These calculated values have been blurred a little, so none is exact

## ferroelectric orthorhombic hafnium(IV) oxide, N_O-Sc_Hf
approximate HSE06 results
pair binding energy (N_O^{••••} + Sc_Hf′ ⇌ (N_O-Sc_Hf)^{•••}, positive = bound): 1.58 eV